Learned estimates of DFT results for real and hypothetical materials

ML-DFT (r2SCAN) gives IrRh4Ti5 (space group P4/mmm) a heat of formation of -0.82 eV per atom.
ML-hybrid DFT (HSE06) predicts that W3GaVLa2O15 (space group C2/c) has a heat of formation of -2.60 eV per atom.
ML-r2SCAN+rVV10 gives Sc2LaSe3Br3 (space group P312) a heat of formation of -2.05 eV per atom.
ML-DFT (r2SCAN) predicts that Pd5NiTe (space group P3) has a heat of formation of -0.13 eV per atom.
ML-DFT (r2SCAN) gives Ga8Zn8GdTb3Ba4 (space group P-3m1) a heat of formation of -0.47 eV per atom.
ML-hybrid DFT (HSE06) gives Ta2Mg3Cu3S8 (space group R3m) a heat of formation of -1.05 eV per atom.
ML-DFT (r2SCAN) gives Ce2FRu3 (space group R-3m) a heat of formation of -1.03 eV per atom.
ML-DFT (r2SCAN) predicts that CuTi2Nb (space group P4/mmm) has a heat of formation of 0.00 eV per atom.
ML-DFT (r2SCAN) gives PtNiCu2H6 (space group R-3) a heat of formation of 0.06 eV per atom.
ML-hybrid DFT (HSE06) predicts that CuAgCaGeS4 (space group I-4) has a heat of formation of -0.84 eV per atom.
ML-DFT (r2SCAN) gives LaY9FeCu2Au2 (space group C2/m) a heat of formation of -0.24 eV per atom.
ML-r2SCAN+U gives V3Mn3Te2O16 (space group P1) a heat of formation of -1.91 eV per atom.
ML-r2SCAN+rVV10 predicts that Ta2V4Ni7S21 (space group R-3m) has a heat of formation of -0.77 eV per atom.
ML-DFT (r2SCAN) predicts that InPdEu (space group Pnma) has a heat of formation of -0.80 eV per atom.
ML-DFT (r2SCAN) gives Cu2Pt5Ca (space group Immm) a heat of formation of -0.42 eV per atom.
ML-r2SCAN+rVV10 gives C10H10CdCl2As2 (space group P21/c) a heat of formation of -0.13 eV per atom.